ML estimates for real and hypothetical materials:

With ML-r²SCAN, quasi-harmonic to first order, we obtain for Cu5Ge2 in R3m a mean linear thermal expansion at 300 K by r2SCAN of 19.6 10⁻⁶/K.
Calculations on Be3 Cd4 S8 Zn1 in P-4 with ML-r²SCAN+rVV10 yield a shear modulus of 31.1 GPa.
Calculations on La1 S5 Si1 Y1 in P21/c with ML-HSE06 yield an estimated band gap of 3.13 eV.
Calculations on Hg1 Te4 Zn3 in Pmn21 with ML-HSEsol yield an electronic permittivity of 8.01.